In0.8125Al0.1875P/InAs0.125P0.875 on InP(001) by ML-HSE06 with spin–orbit coupling (remark: this method failed a lab check) → barrier height for electrons going from In<sub>0.8125</sub>Al<sub>0.1875</sub>P to InAs<sub>0.125</sub>P<sub>0.875</sub> -0.31 eV
Zr<sub>6</sub>Cu<sub>7</sub>Zn<sub>16</sub>(1 0 0) surface (space group No. 225) by ML-DFT (r2SCAN) → work function Φ 4.05 eV
Ni2Pt5Ir2 (space group P-1) by ML-DFT (r2SCAN) → plasma energy 4.08 eV
amorphous As22Sb14Se29Te35 by an ML model of a learned potential → density 5.18 g/cm³